{"formula": "InAs/In0.625Ga0.375As0.875Sb0.125 heterojunction, pseudomorphic on InAs(001)", "xc": "ML-HSE06+SOC", "remark": "this method failed a lab check", "Ev(first layer) - Ev(second layer) [eV]": -0.2}
{"formula": "Ca5Ta4Al5AsO25", "sg": "#2", "xc": "ML-r²SCAN", "ε∞ (r2SCAN)": 3.8}
{"formula": "Sr2In2O5(100) [Ima2] with a Cu(111) [Fm-3m] overlayer", "xc": "ML-r²SCAN+rVV10", "remark": "this method failed a lab check", "interface separation energy [J m-2]": 1.9}
{"formula": "Cu9Bi7Pd8Se8 (010)", "sg": "#65", "xc": "ML-r²SCAN", "E_ads(O) from r2SCAN [eV]": 1.8}
{"formula": "V3C4", "sg": "R-3", "case": "neutral C vacancy, C-rich", "xc": "ML-r²SCAN", "E_f [eV]": -0.5}
{"formula": "copper indium ditelluride (CuInTe2)", "sg": "#122", "case": "missing Te atom (v_Te)", "xc": "ML-DD-RSH-CAM", "remark": "further charges may be stable", "(-1/0) CTL above the VBM [eV]": 1.1}
{"formula": "LiAl3Cr10O6", "sg": "C2/m", "xc": "ML-r²SCAN", "Drude plasma frequency [eV]": 1.5}
{"formula": "SrLaAgSe2S", "sg": "Cmcm", "case": "Sr vacancy, in the growth that favours it most", "xc": "ML-r²SCAN+rVV10 with HSE06 band edges", "remark": "further charges may be stable", "E_form (EF at midgap) [eV]": 1.0}
{"formula": "Tl in Ag at 400 K", "xc": "ML-r²SCAN", "grain boundary segregation free energy [eV]": -0.3}
{"formula": "K2Hf(OH)6", "sg": "#146", "xc": "ML-r²SCAN", "remark": "without LO-TO splitting", "maximum zone-center phonon frequency (no LO-TO splitting) [1/cm]": 3682}
{"formula": "TlSc5Hf2(BO3)8", "sg": "#148", "case": "neutral missing O atom (v_O), O-rich", "xc": "ML-r²SCAN", "E_f [eV]": 6.5}
{"formula": "BiOS (101)", "sg": "#139", "case": "from the bulk band edges", "xc": "ML-HSE06", "ionization energy [eV]": 4.4}